# Properties predicted by machine learning (not calculations)

Calculations on Pm-3m ScAl3(100) on P-3m1 La2O3(01-11) with ML-r2SCAN+rVV10 (remark: this method failed a lab check) yield an ideal work of separation of 1.25 J/m2.
With ML-r2SCAN+rVV10, we obtain for a neutral Nb monovacancy (V_{Nb}) in Al4Nb3Dy2P2Se8Br16 (space group C2/m) (Nb-rich growth conditions) a defect formation enthalpy ΔHf of 4.42 eV.
Calculations on a neutral F vacancy in MgFeF6 (space group R-3) (F-rich) with ML-r2SCAN yield a defect formation enthalpy ΔHf of 2.31 eV.
With ML-HSE06, we obtain for PtPBr2 (space group P-1) an estimated band gap of 2.03 eV.
Calculations on F-43m NiMnSb(111) on F-43m InP(110) with ML-r2SCAN+rVV10 with HSE06 band edges (remark: this method failed a lab check) yield an electron Schottky barrier of 0.45 eV.
Calculations on Al5SiAs4 (space group I-4) with ML-r2SCAN yield a formation energy of -0.35 eV atom⁻¹.
With ML-r2SCAN, we obtain for La3Ta (space group P4/nmm) a bulk modulus B0 of 34.4 GPa.
Calculations on Ni2SbTe (space group P-6m2) with ML-r2SCAN yield an estimated band gap of 0.00 eV.
Calculations on CdMn7Mg4I24 (space group Pmmn) with ML-r2SCAN+U+rVV10 yield an electron effective mass of 1.54 m0.
Calculations on amorphous Zr0.9Ge0.1O2 on InGaAs2 with ML-r2SCAN with hybrid band edges (remark: a learned potential made the glass; this method failed a lab check) yield a conduction band offset of Zr0.9Ge0.1O2 with respect to InGaAs2 of 2.39 eV.
Calculations on a monoclinic Pb2O3(100)/trigonal PtS2(0001) junction with ML-r2SCAN+rVV10 (remark: this method failed a lab check) yield an ideal work of separation of 0.30 J/m2.
Calculations on V3Ir on a c-BN(001) substrate with ML-r2SCAN with HSE06 band edges (remark: this method failed a lab check) yield an electron Schottky barrier of 3.37 eV.